{"formula": "Ba4Y2O7", "sg": "P21/c, monoclinic", "xc": "ML-HSE06 hybrid DFT", "optical permittivity ε_opt": 3.58}
{"formula": "C12H12BrNO5", "sg": "P21, monoclinic", "xc": "ML-r2SCAN meta-GGA", "optical dielectric constant calculated with r2SCAN": 2.80}
{"formula": "Ba6ScAl(MnO3)6", "sg": "R-3, rhombohedral", "xc": "ML-HSE06 hybrid DFT", "optical permittivity ε_opt": 4.47}
{"formula": "CsKBiBSe3O10", "sg": "P-1, triclinic", "xc": "ML-r2SCAN meta-GGA", "optical dielectric constant calculated with r2SCAN": 3.21}
{"formula": "MoClF5", "sg": "P-1, triclinic", "xc": "ML-PBE0", "optical permittivity ε_opt": 2.32}
{"formula": "Al2Ga6SiSn2O18", "sg": "Pna21", "xc": "ML-r2SCAN meta-GGA", "optical dielectric constant calculated with r2SCAN": 3.37}
{"formula": "Ni2SiS4", "sg": "Fd-3m, cubic", "xc": "ML-r²SCAN and r²SCAN+rVV10", "optical permittivity ε_opt": 10.4}
{"formula": "orthorhombic praseodymium gallate", "xc": "ML-r2SCAN meta-GGA", "optical permittivity ε_opt": 4.47}
{"formula": "YTaSnO6", "sg": "Fd-3m, cubic", "xc": "ML-r2SCAN meta-GGA", "optical permittivity ε_opt": 4.35}
{"formula": "SrGaNbO5", "sg": "C2/c, monoclinic", "xc": "ML-r2SCAN meta-GGA", "optical permittivity ε_opt": 4.17}
{"formula": "Li7Cu3I2O14", "sg": "C2/m, monoclinic", "xc": "ML-HSE06, on the structure from r²SCANh", "HSE06 electronic dielectric constant": 3.95}
{"formula": "GeAs4S8", "sg": "F-43m, cubic", "xc": "ML-r²SCAN and r²SCAN+rVV10", "optical permittivity ε_opt": 10.5}
{"formula": "bismuth phosphate (BiPO4)", "sg": "Fddd, orthorhombic", "xc": "ML-PBEsol+U", "optical permittivity ε_opt": 4.47}
{"formula": "BaTa2Zn3Cu2S10", "sg": "C2, monoclinic", "xc": "ML-r²SCAN and r²SCAN+rVV10", "optical permittivity ε_opt": 5.59}
{"formula": "Al2SiTe", "sg": "P-3m1, trigonal", "xc": "ML-r2SCAN meta-GGA", "optical permittivity ε_opt": 8.9}
{"formula": "rubidium hydroxide (RbOH)", "sg": "Cmc21, orthorhombic", "xc": "ML-r2SCAN meta-GGA", "optical permittivity ε_opt": 2.46}